Within ML-r²SCAN+rVV10, AgBiSe₂ (silver bismuth selenide) in P4̄m2 is found to have a mean electron mass of 0.23 m_e.
Within ML-r²SCAN+rVV10, GeH₄C₆SO₄ in P3̄1m is found to have a mean electron mass of 3 m_e.
Within ML-r²SCAN+rVV10, TaNO in R3̄m is found to have a mean electron mass of 1.0 m_e.
LuBi₃O₆ in P1 was studied in ML-r²SCAN+U, where its mean electron mass equals 0.9 m_e.
Mg3PuN4 in Fmm2 was studied in ML-r²SCAN, where its mean electron mass equals 3 m_e.
Within ML-r²SCAN+U, Co₃Ti₄(PO₄)₆ in P1̄ is found to have a mean electron mass of 25 m_e.
Within ML-r²SCAN+rVV10, Si₈H₁₂Br₄FeN₆ in P1̄ is found to have a mean electron mass of 12 m_e.
Cd₂TeGeP₄ in I4̄ was studied in ML-HSE06 with spin-orbit coupling where it matters, over all directions, where its mean electron mass equals 0.26 m_e.
Within ML-r²SCAN+rVV10, C₂₂H₁₈N₄O₆ in P1̄ is found to have a mean electron mass of 7 m_e.
Within ML-HSE06 with spin-orbit coupling where it matters, over all directions, LiSbTe₂ in R3̄m is found to have a mean electron mass of 0.19 m_e.
TlPuCl6 in R-3 was studied in ML-r²SCAN+U+rVV10, where its mean electron mass equals 15 m_e.
Ba₂Nb₂O₇ in P1̄ was studied in ML-r²SCAN, where its mean electron mass equals 5 m_e.